* Ta(110)/LaGaO3(120) (orthorhombic perovskite structure) interface: ML-r2SCAN+rVV10 with HSE06 band edges Schottky barrier Φn 1.7 eV
* TeSiC2 in Pna21, (100) surface: ML-DFT (r2SCAN) ionization potential 4.9 eV
* Ni4Ag3CaSe12 in I4/mmm, #139: ML-r2SCAN+U Drude plasma energy ħΩ_p 2.3 eV
* a-Ge28Si35Te22Se15 (at.%): ML-r2SCAN+D3 (remark: a learned potential made the glass) E_form 0.0 eV atom⁻¹